Calculated results with some random noise added

Within approximate HSE06, Li on Zn's site next to Li on Zn's site in InGaZnO4 in P2/m (an ordered alloy) (remark: the host may rearrange around Li_Zn–Li_Zn(+1); a lower state of Li_Zn–Li_Zn(+1) may be missing; the host may rearrange around Li_Zn–Li_Zn(0)) is found to have a +1/0 level relative to the VBM of 0.44 eV. Within approximate HSE06, an As atom occupying a N site in wurtzite AlN (remark: As_N can rearrange into a lower defect) is found to have a +3/+2 ionization level above the VBM of 0.37 eV.